Estimates, from a fitted model

# ML-estimated temperature of fusion [kelvins]; ML-estimated thermal conductivity λ [W/m·K]; ML-estimated Debye temperature [kelvins]; ML-estimated highest phonon frequency [cm^-1]
Gd1 Mn1: 1333, 7.0, 235, 179
Al2 Ca7 Ge2 Nb6 O29: 1736, 1.39, 487, 936
ZnBrF: 818, 1.93, 224, 406
Cd1 Cs4 I6: 790, 0.368, 95.7, 124
Be1 In2 O4: 2098, 11.6, 489, 810
Cu₀.₉₉₉Tm₀.₀₀₁CrO₄: 1034, 3.01, 408, 932
Sn4P0.53Bi2.12: 521, 9.9, 145, 179
Cs5PrCo2Se5S2: 1157, 0.58, 147, 365
Na8 Se6 Ti1: 1023, 1.05, 230, 290
F2: 78.0, 2.33, 157, 1108
Ba1 Br1 Cl1: 1115, 1.05, 197, 174
rhenium(IV) bromide (ReBr₄): 582, 1.33, 124, 290
Si2H2S3: 472, 4.13, 243, 2151
Al2 Co1 S4: 1499, 3.04, 391, 475
AgAsF6: 445, 1.07, 177, 700
cobalt tribromide (CoBr₃): 503, 1.28, 147, 276